Crystal & Symmetry & System & Functional & Result \\
\hline
Cs3Ta3Po3Se10 & R3m & - & ML-r2SCAN+rVV10 & hole eff. mass 1.47 m_e \\
Ti7Cl16 & P21/c & - & ML-r2SCAN+U+rVV10 & hole eff. mass 12.4 m_e \\
K2SnTe3 & P-1 & - & ML-r²SCAN & hole eff. mass 1.62 m_e \\
La3Ta2O2N5 & I4/mmm & - & ML-r²SCAN & hole eff. mass 0.83 m_e \\
ReClF3 & P-1 & - & ML-r2SCAN+rVV10 & hole eff. mass 11.9 m_e \\
Ag2CdGeOSe3 & P3 & - & ML-r2SCAN+rVV10 & hole eff. mass 1.06 m_e \\
Mn2HfBr6 & R-3 & - & ML-r2SCAN+rVV10 & hole eff. mass 4.4 m_e \\
Bi15LuZr8O40 & P1 & - & ML-r2SCAN, without spin-orbit coupling, averaged at 300 K, over all directions & average hole effective mass 3.3 m_e \\
C5H12BrNO & P21/m & - & ML-r2SCAN+rVV10, averaged at 300 K & average hole effective mass 7.4 m_e \\
Na2MgMn2O6 & P-1 & - & ML-r2SCAN+U & hole eff. mass 6.1 m_e \\
Fr2Rb2As3Se3 & Fmmm & - & ML-r2SCAN+rVV10 & hole eff. mass 1.47 m_e \\
Rb2Zn(N3)4 & Pca21 & - & ML-r²SCAN & hole eff. mass 15.5 m_e \\
ordered In2Se0.5Te2.5 & Pmmn & - & ML-r2SCAN+rVV10 & hole eff. mass 0.60 m_e \\
CaAt2 & R-3m & - & ML-r2SCAN+rVV10 & hole eff. mass 0.88 m_e \\
CaHVO4·2H2O & Cc & - & ML-r2SCAN+rVV10 & hole eff. mass 9.9 m_e \\
Eu2TeBr2 & R-3m & - & ML-r2SCAN+rVV10 & hole eff. mass 8.9 m_e \\
NiZrO3 & R-3 & - & ML-r²SCAN & hole eff. mass 7.8 m_e \\
CsCeCl5 & C2/c & - & ML-r2SCAN+rVV10 & hole eff. mass 5.5 m_e \\
Y4Si3S12 & P21/c & - & ML-r2SCAN+rVV10 & hole eff. mass 3.6 m_e \\
Sr2AuO2F & R-3m & - & ML-r²SCAN & hole eff. mass 10.6 m_e \\
ZnIn2SiN4 & Ibca & carriers: holes & ML-HSE06 with spin-orbit coupling where it matters, averaged at 300 K, over all directions & direction-averaged hole mass from HSE06 1.10 m_e \\
Ag2PbF6 & P21/c & - & ML-r²SCAN & hole eff. mass 10.1 m_e \\
In5Sb3Se3 & Cm & carriers: holes & ML-HSE06 with spin-orbit coupling where it matters, averaged at 300 K, over all directions & direction-averaged hole mass from HSE06 0.33 m_e \\
Li4PuO5 & P-1 & - & ML-r2SCAN+U+rVV10 & hole eff. mass 9.9 m_e \\